Estimates, from a fitted model

# ML-estimated fundamental band gap [eV]; ML-estimated characteristic Debye temperature [K]; ML-estimated melting point T_m [K]
CuAu₂F₈ = 2.5 195 610
Ba₂Zn₀.₁₈Cd₀.₀₂B₂S₅.₂ = 3.5 237 1200
K₃Li₀.₂Na₀.₈Sn₃Se₈ = 2.2 155 840
GaInS₂Se = 2.5 228 1200
Y₄CdSb₄S = 0.69 245 1800
monoclinic Cu₀.₅Zn₀.₅AlGe₂S₆ (C2, no. 5) = 2.5 304 1200
BiAgTeS = 0.31 162 990
Sr₂.₉₇Ba₀.₀₃GeSb₂Se₈ = 1.1 200 1100
BiFeO₅As = 2.2 312 1200
Gd0.95In0.05GaO3 = 5.3 477 2000
monoclinic DySbO₄ (C2/c, no. 15) = 4.3 424 2100
Fe0.3Ni0.7F2 = 5.1 444 1400
Al₂Rb₂B₂S₇ = 3.7 233 880
niobium iron oxide Nb₂Fe₃O₈ = 1.8 445 1700
SnYSrCs₃Se₆ = 2.2 159 1300
thallium indium aluminum selenide Tl₂InAlSe₄ = 1.6 161 1100
cesium calcium thulium bromide CsCa₀.₉₉Tm₀.₀₁Br₃ = 6.6 152 1100
yttrium samarium sulfide YSm₃S₆ = 2.1 296 1900
Cu₂GeSe₂.₃S₀.₇ = 1.1 259 980
PSe₀.₉₆S₀.₀₄ = 2.4 180 600
dysprosium lanthanum aluminum chloride Dy₀.₃La₀.₇Al₃Cl₁₂ = 6.5 182 540
calcium vanadium cobalt oxide Ca₄VCoO₈ = 1.7 502 1700
NaY₀.₀₅Sm₀.₉₅P₂S₆ = 2.6 248 1100
GaSb₀.₉₁As₀.₀₉ = 0.65 276 970